Surrogate-model predictions

| compound | method | work of separation [J m⁻²] |
|---|---|---|
| ZrW₂(111) (Fd3̄m)/MoO₂(100) (P2₁/c) junction | ML-r2SCAN+rVV10 | 3.61 |